Estimates, from a fitted model

For each compound: ML-estimated highest phonon frequency [cm⁻¹]; ML-estimated Debye temperature [K]; ML-estimated Young's modulus [GPa]
Pr10Ga5Br4 = 184 229 72
BaCeN2 = 588 297 110
Nd4DyCoPO7 = 616 364 160
Cs2KRbGaF7 = 511 232 38
TbN0.98O0.02 = 290 458 280
lithium pyroarsenate = 941 479 90
RbGa(NH2)4 = 3341 341 36
Hf0.34Y0.66O1.909 = 756 470 210
Ba0.96Y0.04C2 = 1907 193 32
Nb6Fe2Co4O21 = 825 462 160
Mn3As2H24Se6N12 = 2592 262 24
Co0.8Pd0.2Au2O4 = 673 278 120
Sr3As0.65B1.35O2.76 = 1302 339 90
Sr9Sn3N2 = 279 236 62
HF0.8Cl0.2 = 2519 217 11
Cr3Cu2Ir8Ni = 266 365 350
Ho0.6Y0.4B5.7 = 1272 688 240
Fe0.4Ru0.6Sb2 = 263 336 180
AlGaFe = 383 452 180
SrGeAs = 257 260 73
Si6I4O2 = 879 198 33
Rb4CdP2 = 340 153 19
Al0.2In1.8O3 = 691 439 180
Cl6Fe3KO6S2 = 1032 257 34
KBa3NiPd6Pt2 = 240 185 80
Ba0.04Sr0.96O = 291 413 140
Tb0.25Pr0.75H1.96N0.02 = 1127 358 110
YbRh2Ge2 = 289 273 140
Hf3Si6Br3N11 = 1069 419 150
Ba4Sb2Se3O13 = 816 289 76
Pb0.392Al0.008Sn0.4In0.2Te = 52.5 172 54
MgBi2O4 = 638 273 90